Surrogate-model predictions for materials that may not exist (not calculations):

Q: What does ML-r2SCAN give for Ba₈Hf₃Sn₄F₃₆ (barium hafnium tin fluoride) in P3̄m1?
A: The hole mass is 8.7 m_e.